A fitted model's guesses (not simulated directly).

crystal  symmetry  case  theory  remark  result
Sc₁₁Ta₂Al₂Cr₈Ga  #6  -  ML-r²SCAN  -  estimated band-gap energy 0.00 eV
amorphous Mo50Si33W17 oxide  -  -  ML-r2SCAN with HSE06's shift  a learned potential made the glass; this method failed a lab check  estimated Tauc optical gap 4.08 eV
β-AlGaO₃/β-(AlₓGa₁₋ₓ)₂O₃ (x = 0.375) heterojunction on a (001) β-Al₀.₅In₀.₂₅Ga₁.₂₅O₃ substrate  -  -  an ML model of a dielectric-dependent hybrid with spin–orbit coupling  this method failed a lab check  valence band step from β-Al₀.₇₅Ga₁.₂₅O₃ to β-AlGaO₃ -0.05 eV
CaYPt10  Pmmm  (010) surface  ML-r²SCAN  -  work function 3.97 eV
Zr₂Zn₁₂Se₁₇S₃  #25  -  ML-r2SCAN+rVV10  -  rigidity modulus 22.8 GPa
amorphous 70Ta₂O₅-20Ga₂O₃-10Al₂O₃ (mol%)  -  -  ML-r2SCAN+rVV10  a learned potential made the glass  mass density ρm 6.79 g/cm³
ThVLi₄  #10  -  ML-r²SCAN  -  plasma frequency ωp 2.31 eV
MgGa2Te2S2  R-3m  S vacancy  ML-r2SCAN+rVV10 with HSE06 band edges  further charges may be stable  (0/+) level relative to the valence band maximum 0.71 eV
Bi₁₆Te₃  #166  -  ML-HSE  -  estimated band-gap energy 0.00 eV
PmAuSb₂  #129  -  ML-r2SCAN+rVV10  -  bulk modulus 79 GPa
(001)-oriented Ca₄Co₂Sn₅ surface  #38  -  ML-RPBE  -  RPBE adsorption energy of H -0.21 eV
(001)-oriented Cu₂ScAlO₄ surface  #11  -  ML-r²SCAN  -  ionization potential (IP) 4.97 eV